Properties predicted by machine learning (not first-principles results):

1. AgAl5S8 in F-43m, Se_S defect: an ML model of the study of a defect (r2SCAN, against HSE06's band edges) (remark: further charges may be stable) defect's formation energy in mid-gap, under the growth that favours it 0.04 eV
2. InGaP2 in P-4m2, Si_Ga defect, in the growth that favours it most: ML-r2SCAN with HSE06 band edges (remark: further charges may be stable) formation energy with Fermi level in mid gap 0.14 eV